compound	symmetry	method	bulk resistivity × electron mean free path [×10⁻¹⁶ Ω m²]
La5MgAlCo3Ag4	P4/mmm	ML-r²SCAN	23.9